Machine-learning estimates, not calculations

At the ML-estimated r2SCAN+rVV10 level, the La(001)/IrSi(011) interface (remark: this method has passed no lab check, and failed one on pairs that react) shows an ideal work of separation (W_sep) of 3.36 J/m^2.
At the ML-estimated r2SCAN+rVV10 level, the Cd(0001)/ZrSiO4(100) interface (remark: this method failed a lab check: a work of adhesion's change between two substrates) shows an ideal work of separation (W_sep) of 0.51 J/m^2.
At the ML-estimated r2SCAN+rVV10 level, TiAlN2(001) [rock salt (100)] with a TbHg(100) overlayer shows a separation work of 2.34 J/m^2.
At the ML-estimated r2SCAN+rVV10 level, KSmS2(10-14) with a V8N(100) overlayer (remark: this method failed a lab check: work of separation) shows a separation work of 1.91 J/m^2.
At the ML-estimated r2SCAN+rVV10 level, NbP(101) with a ZrTe3(001) overlayer shows a separation work of 1.41 J/m^2.
At the ML-estimated r2SCAN+rVV10 level, Y3Ge4(001) with a Nb3Au(100) overlayer shows a separation work of 3.28 J/m^2.
At the ML-estimated r2SCAN+rVV10 level, TbHg(100) with a TiSi2(021) (Cmcm) overlayer shows a separation work of 3.06 J/m^2.
At the ML-estimated r2SCAN+rVV10 level, BeSe(111)A with a Rb2PbCl6(111) overlayer shows a separation work of 1.04 J/m^2.
According to ML-estimated r2SCAN+rVV10, P6/mmm SrPd5(10-10) on Fd-3m LiZn(100) has a separation work of 3.32 J/m^2.
At the ML-estimated r2SCAN+rVV10 level, SrHfO3(001) with a MgAl2O4(110) overlayer shows a separation work of 2.84 J/m^2.
According to ML-estimated r2SCAN+rVV10, NbIr(100) with a VTc(111) overlayer has a separation work of 5.67 J/m^2.
At the ML-estimated r2SCAN+rVV10 level, Ba2PbO4(110) with a PtSi(101) overlayer (remark: this method failed a lab check: work of separation) shows a separation work of 1.81 J/m^2.
At the ML-estimated r2SCAN+rVV10 level, MgSe(100) with a TmIn3(110) overlayer (remark: this method failed a lab check: work of separation) shows a separation work of 0.81 J/m^2.
According to ML-estimated r2SCAN+rVV10, RbErS2(10-14) with an Y2C(0001) overlayer (remark: this method failed a lab check: work of separation) has a separation work of 1.16 J/m^2.
According to ML-estimated r2SCAN+rVV10, Ac(110) with a Pt2Ge3(001) overlayer has a separation work of 2.44 J/m^2.
At the ML-estimated r2SCAN+rVV10 level, 4H SiC(10-10) with a MgSiAs2(100) overlayer shows a separation work of 2.37 J/m^2.